# Learned estimates of DFT results for known or invented materials (not calculations)

Calculations on a film of Al(110) on Ti5Al2C3(0001), coincidence cell 2 with ML-r2SCAN+rVV10 yield a contact potential difference Φ(film) − Φ(substrate) of -0.61 eV.
Calculations on a film of Ca(111) on Ba3SnO(111) with ML-r2SCAN+rVV10 yield a contact potential difference Φ(film) − Φ(substrate) of 0.27 eV.
Calculations on a film of Ir(111) on BaNb4O6(001) with ML-r2SCAN+rVV10 yield a contact potential difference Φ(film) − Φ(substrate) of 2.66 eV.
With ML-r2SCAN+rVV10, we obtain for a film of V3Sn(100) on TiB2(10-11) a contact potential difference Φ(film) − Φ(substrate) of -0.83 eV.
Calculations on a film of ThGe(100) on LuMg(100) with ML-r2SCAN+rVV10 yield a contact potential difference Φ(film) − Φ(substrate) of 0.63 eV.
With ML-r2SCAN+rVV10, we obtain for a film of MgPd(100) on Ti2InN(0001), coincidence cell 3 a contact potential difference Φ(film) − Φ(substrate) of -0.14 eV.
With ML-r2SCAN+rVV10, we obtain for a film of ZrN(100) on CuSe2(101), coincidence cell 2 a contact potential difference Φ(film) − Φ(substrate) of -3.03 eV.
With ML-r2SCAN+rVV10, we obtain for a film of PdGe(011) on ZrTe(10-11) a contact potential difference Φ(film) − Φ(substrate) of 1.44 eV.